Estimates from a network trained on simulations (not calculations).

With ML-r2SCAN+rVV10, we obtain for tetragonal K₂CrSe₄ in P-42m an elastic shear modulus of 8.2 GPa.
With ML-r2SCAN, we obtain for orthorhombic FeAg₂Pd₆ in Fmmm an elastic shear modulus of 50 GPa.
With ML-r2SCAN+rVV10, we obtain for hexagonal InZr₃Sb₂ in P6₃/mmc an elastic shear modulus of 50 GPa.
Calculations on monoclinic La₂Zr₃Ag₄ in P2₁/c with ML-r2SCAN yield an elastic shear modulus of 21.6 GPa.
Calculations on cubic LiScIrSb in F-43m with ML-r2SCAN yield an elastic shear modulus of 65 GPa.
Calculations on hexagonal Ti₂PdPtIn₂ in P-6m2 with ML-r2SCAN yield an elastic shear modulus of 41.1 GPa.
Calculations on tetragonal MgCd₂CaSe₄ in I-42m with ML-r2SCAN+rVV10 yield an elastic shear modulus of 9.3 GPa.
Calculations on ThSn2Se6 in Pa-3 with ML-r2SCAN yield an elastic shear modulus of 14.0 GPa.
Calculations on orthorhombic Ni₂CoMoO₆ in Pna2₁ with ML-r2SCAN+U yield an elastic shear modulus of 66 GPa.
Calculations on monoclinic P₂MoO₈ in Cm with ML-r2SCAN+U+rVV10 yield an elastic shear modulus of 34.1 GPa.
Calculations on monoclinic Tl₂Cu₇Ag₇S₂ in Cm with ML-r2SCAN+rVV10 yield an elastic shear modulus of 21.8 GPa.
Calculations on monoclinic LaMg₂MnGaP₄ in P2₁/m with ML-r2SCAN+rVV10 yield an elastic shear modulus of 40.7 GPa.